Predictions of a model fitted to DFT for known or invented materials

When Ag2ZnAuF6 (P-1) is calculated with ML-r2SCAN shifted to the HSE06 gap, the α$_{dir}$(589 nm) is 0.0 per μm.